Estimates for ideal, clean interfaces

According to ML-predicted r2SCAN+rVV10, cubic C (111)/rhombohedral TlBiTe2 (0001) has a work of separation of 0.89 J/m².
According to ML-predicted r2SCAN+rVV10, orthorhombic AgCuS (001)/tetragonal LaOF (101) has a work of separation of 0.78 J/m².
At the ML-predicted r2SCAN+rVV10 level, P-3m1 Ti2O(10-10) on P63mc Ru7B3(10-10) shows a work of separation of 6.19 J/m².
At the ML-predicted r2SCAN+rVV10 level, tetragonal Mo3B2 (110)/cubic HfO2 (110) (remark: this method failed a lab check: work of separation) shows a work of separation of 2.05 J/m².
According to ML-predicted r2SCAN+rVV10, orthorhombic Zn2SnO4 (001) [spinel (100)]/cubic ZnTe (100) has a work of separation of 1.33 J/m².
At the ML-predicted r2SCAN+rVV10 level, cubic PrCd (110)/orthorhombic TiSi (001) shows a work of separation of 2.18 J/m².
At the ML-predicted r2SCAN+rVV10 level, hexagonal TaGe2 (10-11)/cubic Al (111) shows a work of separation of 2.3 J/m².
At the ML-predicted r2SCAN+rVV10 level, P-6m2 TaN(10-11) on Fm-3m KF(100) (remark: this method failed a lab check: work of separation) shows a work of separation of 0.78 J/m².
At the ML-predicted r2SCAN+rVV10 level, CuZn (110) on top of C-terminated Ti3AlC (111) (remark: this method has passed no lab check, and failed one on pairs that react) shows a work of separation of 3.05 J/m².
At the ML-predicted r2SCAN+rVV10 level, hexagonal Ru (0001)/cubic LuS (100) shows a work of separation of 2.55 J/m².
At the ML-predicted r2SCAN+rVV10 level, cubic Co (111)/orthorhombic Ag3Sn (001) shows a work of separation of 2.47 J/m².
At the ML-predicted r2SCAN+rVV10 level, orthorhombic CuTe (001)/orthorhombic FeAl6 (111) shows a work of separation of 0.47 J/m².